Neural-network predictions for known or invented materials

| Formula | Symmetry | System | Functional | Remark | Result |
|---|---|---|---|---|---|
| LiScUSe5 | #15 | - | ML-r2SCAN meta-GGA | - | distance to the next conduction band 0.0 eV |
| Na2CdSi5O12 | P2/c | interstitial H, in the growth that favours it most | ML-r2SCAN with HSE06 band edges | further charges may be stable | formation energy with Fermi level at valence band top (charge -1) 6.8 eV |
| BaLa2MnS5 | #140 | neutral La vacancy, in the lanthanum-rich limit | ML-r2SCAN meta-GGA | - | unrelaxed formation energy 9 eV |
| Ca2AgZnF8 | #2 | - | ML-r2SCAN shifted to the HSE06 gap with spin–orbit coupling | - | refractive index at 589 nm 1.6 |
| YPd2Al | #62 | - | ML-r2SCAN meta-GGA | - | interband ε2 (3 eV) 10 |
| Dy3NbB2O10 | #19 | - | ML-r2SCAN meta-GGA | - | hole Frohlich coupling 7 |
| Sm2MgMnO6 | #29 | - | ML-r2SCAN+U | 4f levels left out | estimated band gap with spin-orbit coupling 2.5 eV |
| Sc3Bi3Sb2S2 | Pnma | - | ML-r2SCAN meta-GGA | - | zero point energy 27 meV/atom |
| AlIn3As3S5 | #12 | - | ML-r2SCAN meta-GGA | - | transverse sound speed 2.2 km/s |
| MgCdGe2As4 | I-4 | - | ML-r2SCAN+rVV10 and r2SCAN | - | largest longitudinal g 5 mV m/N |
| InxGa1−xAs (x = 0.4375)/HgxMg1−xS (x = 0.125) heterojunction on AlAs(001) | - | - | ML-HSE06 with spin–orbit coupling | - | estimated second layer's gap 3.5 eV |
| ordered Sc2Te0.5Se0.5C | #225 | - | ML-r2SCAN meta-GGA | - | interband ε2 (1 eV) 6 |
| ZnGaSe2 | #26 | - | ML-r2SCAN+rVV10 | - | hole density of states mass 1.4 m_e |
| InxAl1−xP (x = 0.875)/AlxGa1−xAs (x = 0.6875) heterojunction on InP(001) | - | - | ML-HSE06 with spin–orbit coupling | - | estimated second layer's gap 1.6 eV |
| Y12Zn5In | Immm | - | ML-r2SCAN meta-GGA | - | resistivity times mean free path 45 ×10⁻¹⁶ Ω m² |
| TiO2(110) [P4_2/mnm] on RbTmS2(10-11) | - | - | ML-r2SCAN+rVV10 | - | shortest distance across 2.3 Å |
| P4/mmm CuAu(110) on P-3m1 Mg3Sb2(10-11) | - | - | ML-r2SCAN+rVV10 with HSE06 band edges | this method failed a lab check | hole barrier 0.3 eV |
| MnIr(101) on AlN(11-20) | - | - | ML-r2SCAN+rVV10 | - | interface dipole 0.7 eV |
| NiPdB | #129 | - | ML-r2SCAN meta-GGA | - | reflectance (550 nm) 51 % |
| Ga2AlCrO6 | #146 | - | ML-r2SCAN+U | - | distance to the next conduction band of its spin 0.1 eV |
| La2Rh4Sb3Si | P-4m2 | - | ML-r2SCAN meta-GGA | - | absorption of a small sphere in water (700 to 1350 nm) 7.7 μm²/μm³ |
| BaZr7Ni16Sb8 | #194 | - | ML-r2SCAN meta-GGA | - | width of hyperbolic range 0.00 eV |
| BaAu2I2(101) slab | #141 | from the bulk band edges | ML-r2SCAN+rVV10 | - | electron affinity 3.2 eV |
| Sr4Ga8Ni9Sn3Pt8 | #156 | - | ML-r2SCAN meta-GGA | - | least unscreened plasma energy over polarisations 1.7 eV |